crystal	symmetry	theory	remark	ω_max(Γ) [cm⁻¹]
VIn2Cu4AsO8	P2_1	ML-r2SCAN	without LO-TO splitting	804
TiCo2Sn2	Pmmn	ML-r2SCAN	without LO-TO splitting	290
BaVGe2O7	Cmcm	ML-r2SCAN+U	without LO-TO splitting	972
MnP2S6	P1	ML-r2SCAN+rVV10	without LO-TO splitting	579
HfZr3Sn4O16	P1	ML-r2SCAN	without LO-TO splitting	758
K2Pd3ScO6	Fmmm	ML-PBEsol+U	without LO-TO splitting	608
VAl3	I4/mmm	ML-r2SCAN	without LO-TO splitting	393
Ag6P2W3Se5S9	P-43n	ML-r2SCAN	without LO-TO splitting	520
CaCo2O4	Fd-3m	ML-r2SCANh	without LO-TO splitting	695
CuBe2CrO4	P-3m1	ML-r2SCAN+U	without LO-TO splitting	894
BiPtCr2O8	Cm	ML-r2SCAN+U	without LO-TO splitting	746
CaZn(SO3)2	C2/c	ML-r2SCAN+rVV10	without LO-TO splitting	1086